Estimated by a model fitted to DFT

formula, functional, remark, W_sep [J m-2]
rhombohedral LiRhO2(10-14) covered by cubic CsAu(100), ML-estimated r2SCAN+rVV10, -, 0.8
Fm-3m Pb(100) on P-3m1 La2O3(0001), ML-estimated r2SCAN+rVV10, this method failed a lab check: work of separation, 0.4